Surrogate-model predictions

- monoclinic HfO2, Al on Hf's site next to Li on Hf's site: ML-HSE06 fixed-charge binding energy (q = -4) -0.17 eV